Task: estimate the ML-DFT-r2SCAN result for tetragonal F$_{2}$Ni$_{6}$O$_{5}$ (space group I-4m2, No. 119).
Answer: high-frequency dielectric constant ε$_{∞}$ (r2SCAN) 4.66

Q: What does ML-r2SCAN+rVV10 with HSE06 band edges give for a Cd (10-10) contact to 1L-PtSe$_{2}$ (remark: this method failed a lab check)?
A: The n-type SBH is 0.68 eV.

Task: estimate the ML-DFT-PBEsol result for monoclinic CaIr$_{5}$Pt$_{3}$Sc$_{6}$ (space group C2/m, No. 12).
Answer: bulk modulus B 151 GPa

Q: What does an ML model of a dielectric-dependent hybrid with spin–orbit coupling give for a Ba$_{0.5}$Ca$_{0.5}$HfO$_{3}$/KTaO$_{3}$ heterostructure, pseudomorphic on BaZr$_{0.25}$Ge$_{0.75}$O$_{3}$(001) (remark: this method failed a lab check)?
A: The valence band offset of Ba$_{0.5}$Ca$_{0.5}$HfO$_{3}$ with respect to KTaO$_{3}$ is -0.18 eV.

Task: estimate the ML-r2SCAN+rVV10 result for the LaPd$_{3}$ (111) (Pm-3m)/SnSe$_{2}$ (0001) (P-3m1) interface (remark: this method failed a lab check).
Answer: work of separation W$_{sep}$ 1.59 J m-2

Q: What does ML-DFT-r2SCAN give for amorphous Ge9Se73Te18 (remark: a learned potential made the glass)?
A: The static relative permittivity ε$_{r}$ is 12.7.

Task: estimate the ML-DFT-r2SCAN result for tetragonal Mg$_{2}$Pt$_{9}$V(311) surface (space group P4/mmm, No. 123).
Answer: specific surface energy 1.94 J m-2

Q: What does ML-HSE06 with spin–orbit coupling give for In0.5Al0.5As/Hg0.6875Cd0.3125S on InP(110) (remark: this method failed a lab check)?
A: The conduction band offset of Hg$_{0.6875}$Cd$_{0.3125}$S with respect to In$_{0.5}$Al$_{0.5}$As is -1.06 eV.

Q: What does ML-DFT-r2SCAN give for orthorhombic AlCrCu$_{2}$V (space group Amm2, No. 38)?
A: The bare plasma frequency ω$_{pl}$ is 2.66 eV.

Q: What does ML-r2SCAN with HSE06's shift give for a-GaGeTeSe (atomic ratio Ga:Ge:Te:Se = 37:34:13:16) (remark: a learned potential made the glass; this method failed a lab check)?
A: The predicted Tauc-plot optical bandgap is 0.75 eV.

Q: What does ML-DFT-r2SCAN give for trigonal BeF$_{16}$Pb$_{2}$Tl$_{6}$Zn$_{3}$ (space group P-3m1, No. 164) (remark: without LO-TO splitting)?
A: The maximum zone-center phonon frequency (no LO-TO splitting) is 634 1/cm.

Q: What does ML-r2SCAN+rVV10 with HSE06 band edges give for LaAsTe (001) (Pnma) on a SiC (110) (F-43m) substrate, coincidence cell 2?
A: The valence band offset of LaAsTe with respect to SiC is 1.49 eV.